compound & space group & theory & plasma energy ħω_p [eV] \\
\hline
CoSc$_{4}$Y$_{2}$Sb$_{4}$ & P4mm & ML-DFT (r2SCAN) & 2.1 \\